Predictions of a model fitted to DFT.

ML-r2SCAN+rVV10 run on melt-quenched amorphous Al0.45La0.34Si0.21O0.64N0.64 (remark: a learned potential made the glass) finished: formation energy = -2.37 eV/atom
ML-r2SCAN meta-GGA run on NiCu (space group P4/nmm), (201) surface finished: work function = 4.71 eV
ML-r2SCAN meta-GGA run on IrGe on GaP(110) finished: interface energy = 0.86 J/m²
ML-r2SCAN meta-GGA run on BeGeP2 (space group I-42d, #122), temperature: 300 finished: mean lattice thermal conductivity with one isotope of each element at 300 K by the Boltzmann equation in r2SCAN = 80 W/(m K)
ML-vdW-DF-cx run on Ti2SnAs3 (space group P-4m2) finished: estimated band gap = 0.00 eV
ML-r2SCAN+rVV10 with HSE06 band edges run on cubic CuI(110)/RbI(100) heterostructure finished: valence offset (film less substrate) = 1.36 eV
ML-r2SCAN meta-GGA run on H4N2SO2 (space group Fdd2) finished: static permittivity = 4.64
ML-r2SCAN+rVV10 run on Bi3GaO6(110) surface (space group Cmc2_1, #36) finished: ionization energy = 5.67 eV
ML-r2SCAN meta-GGA run on Ag2ScSn (space group Fm-3m, #225) finished: plasma frequency = 5.01 eV
ML-r2SCAN meta-GGA run on BaV6Mg2 (space group C2/m) finished: estimated band gap = 0.00 eV
ML-r2SCAN+rVV10 with HSE06 band edges run on W(110) on PbO(001) (litharge structure) finished: electron barrier = 0.64 eV
ML-r2SCAN+rVV10 run on amorphous Ni59Ti41 oxynitride with 10% N (remark: a learned potential made the glass) finished: density = 4.85 g/cm³
ML-r2SCANh run on K2CdO2 (space group P21/c) finished: static permittivity = 8.8
ML-r2SCAN+D3 run on melt-quenched amorphous Ga5Ge18Te69Se8 (at.%) (remark: a learned potential made the glass) finished: estimated gap without tail states = 0.98 eV
ML-HSE06 with spin-orbit coupling where it matters, over all directions run on O5PTa (space group Pna2_1, #33), carriers: electrons finished: mean electron mass = 1.07 m_e
ML-r2SCAN+rVV10 with HSE06 band edges run on Ga2InTe3 (space group C2/m, #12), Mg_{i} defect, at the allowed chemical potentials that minimize its formation energy (remark: further charges may be stable) finished: formation energy with Fermi level in mid gap = 1.61 eV
ML-HSE06 on a learned potential's paths run on Cu2O5Ti (space group Imma, #74), oxygen vacancy migration, ion charge: 2, path: the easiest finished: migration barrier = 0.81 eV
ML-r2SCAN meta-GGA run on CrPt6Sc (space group P4/mmm, #123), neutral V_{Sc} defect, Sc-rich limit finished: defect formation energy = 4.91 eV
ML-r2SCAN meta-GGA run on Mg32MnSc7Sr24(21-30) surface (space group P6/mmm, #191) finished: work function = 2.78 eV
ML-HSE06 hybrid DFT run on ordered Mg0.2Cd0.8Te (space group I-4m2, #119), Cu_{Mg} defect (remark: further charges may be stable) finished: transition level above valence band (+1/0) = 0.01 eV
ML-HSE06 hybrid DFT run on C4H4N2OS (space group P21/c), (001) surface, from the bulk band edges finished: ionization energy = 6.43 eV
ML-r2SCAN meta-GGA run on orthorhombic AgNbO3 (space group Pbcm, #57) finished: electronic permittivity by r2SCAN = 6.33
ML-r2SCAN meta-GGA run on Bi3Y on top of a-SiO2 (remark: a learned potential made the glass) finished: unrelaxed work of separation = 0.27 J/m²
ML-r2SCAN+rVV10 run on K2[B(OH)3](C2O4) (space group Pnma, #62) finished: bulk modulus = 29.1 GPa